RbAgCu2Cl4 (I222) by ML-r2SCAN+rVV10 shifted to the HSE06 gap -> ideal solar conversion efficiency of a 0.5 micron thick PV cell without phonon-assisted absorption 0.0 %
HfRuI6 (P-31m) by ML-r2SCAN+rVV10 shifted to the HSE06 gap -> ideal solar conversion efficiency of a 0.5 micron thick PV cell without phonon-assisted absorption 9.7 %
ordered SrSn0.75Ge0.25N2 (R-3m) by ML-r2SCAN shifted to the HSE06 gap -> ideal solar conversion efficiency of a 0.5 micron thick PV cell without phonon-assisted absorption 13.6 %
SrIn2S4 (strontium thioindate) (I422) by ML-r2SCAN+rVV10 shifted to the HSE06 gap -> ideal solar conversion efficiency of a 0.5 micron thick PV cell without phonon-assisted absorption 1.1 %